Estimated by a model fitted to DFT

## 4H-SiC, Cu interstitial beside a Sc atom occupying a Si site
ML-HSE06 results
pair binding energy at total charge 0: 1.05 eV

## A-type La2O3, complex of C on the La site and a Ni interstitial
ML-predicted HSE06 results
binding energy (attraction positive) for C_La(-3) + Ni_i(0) → C_La–Ni_i(-3): 2.26 eV

## HfO2 (Pca21), Te_O-V_O complex
ML-HSE06 results
binding energy with pair and constituents neutral: 0.91 eV

## c-Si, nearest-neighbour pair of an interstitial Cl atom and an interstitial Fe atom
ML-HSE06 results
binding energy of the pair in charge state 0: 0.7 eV

## wurtzite GaN, substitutional germanium on the gallium sublattice next to a potassium interstitial
ML-HSE06 results
remark: shallow levels aren't counted
CBM-referenced depth of ε(+2/0): 0.05 eV

## wurtzite AlN, Lu_Al bound to a nearest-neighbour Al vacancy in the -3 charge state
estimated HSE06 results
energy barrier for diffusion (excluding formation): 2.86 eV

## α-quartz SiO2, interstitially diffusing Sb with charge +1
estimated r2SCAN results
migration barrier: 0.49 eV

## monoclinic ZrO2, carbon substituting for oxygen beside barium replacing a zirconium atom
surrogate HSE06 results
remark: shallow levels aren't counted
ε(+4/+2) referenced to the valence band edge: 2.75 eV

## MgO (Fm-3m), Ba on Mg's site next to Sn on Mg's site
ML-HSE06 results
binding energy (positive if they attract) (Ba_Mg(0) + Sn_Mg(-1) → Ba_Mg–Sn_Mg(-1)): 0.23 eV

## Hf0.5Zr0.5O2 in hafnia's polar orthorhombic form, with Hf and Zr in alternate (001) planes, Be_Zr-Sb_Hf complex
surrogate HSE06 results
remark: shallow levels aren't counted
+1/-1 level, VBM-referenced: 1.18 eV

## zinc-blende InP (F-43m), Si in place of one In atom beside Ga substituting for P
estimated HSE06 results
remark: shallow levels aren't counted
location of ε(+1/0) above the valence band edge: 0.56 eV

## rutile (TiO2), interstitial Ni atom directly beside one F atom in place of a host O atom
ML-HSE06 results
energy lowering upon pairing, F_O(+1) + Ni_i(+2) → F_O–Ni_i(+3): -0.08 eV

## bixbyite In2O3 (Ia-3), complex of a single N interstitial and one Al atom in place of a host In atom at nearest-neighbour separation
ML-HSE06 results
binding energy at E_F = mid-gap: 0.77 eV

## β-Ga2O3, complex of a silver atom occupying a gallium site and a lithium atom at an interstitial site
ML-predicted HSE06 results
binding energy (positive if they attract) (Ag_Ga(+1) + Li_i(+1) → Ag_Ga–Li_i(+2)): 0.07 eV

## bixbyite Y2O3, Lu on interstitial sites in the +3 charge state
surrogate r2SCAN results
hopping barrier for long-range diffusion: 1.92 eV

## α-Al2O3, complex of La at a site normally held by Al and one Nb atom in place of a host Al atom at nearest-neighbour separation
ML-predicted HSE06 results
binding energy with pair and constituents neutral: 0.35 eV

## litharge-type SnO, interstitial K atoms in the +1 charge state
surrogate HSE06 results
hopping barrier for long-range diffusion: 0.54 eV

## zinc-blende GaAs, S replacing an As atom beside Li at a Ga site
ML-predicted HSE06 results
remark: shallow levels aren't counted
0/-1 charge-state transition energy above the VBM: 0.04 eV

## SiGe, ordered as zinc blende (the real alloy is random), nearest-neighbour configuration of an interstitial N atom and a vacancy left by a missing Si atom
ML-HSE06 results
complex binding energy with E_F at the valence band's top: 1.67 eV

## germanium, N occupying one Ge site as a nearest neighbour of an interstitial N atom
ML-estimated HSE06 results
binding energy (positive if they attract) (N_Ge(0) + N_i(0) → N_Ge–N_i(0)): 2.08 eV

## rutile GeO2, Cl atom occupying an O site next to interstitial N
surrogate HSE06 results
remark: shallow levels aren't counted
energy of the +2/+1 transition above the valence band top: 1.54 eV

## ZnSe (F-43m), Br migration by the interstitial mechanism, zinc-blende, charge +1
ML-estimated HSE06 results
activation energy for migration: 0.62 eV